| compound | space group | functional | electrical resistivity at 300 K [μΩ-cm] |
|---|---|---|---|
| triclinic ordered Sn$_{0.25}$Ge$_{0.25}$Si$_{0.5}$ | P$\bar{1}$, no. 2 | ML-DFT (r2SCAN) | 34.1 |
| cubic LuHg | Pm$\bar{3}$m, no. 221 | ML-DFT (r2SCAN) | 20.6 |
| monoclinic Ag$_6$SF$_5$ | C2/m, no. 12 | ML-DFT (r2SCAN) | 116 |
| tetragonal DyCuCd | I4/mmm, no. 139 | ML-DFT (PBEsol) | 22.5 |